{"compound": "Hf0.51Lu0.39Si0.1O1.25N0.37 glass", "method": "ML-r2SCAN with HSE06's shift", "remark": "a learned potential made the glass; this method failed a lab check", "estimated E_Tauc [eV]": 3.99}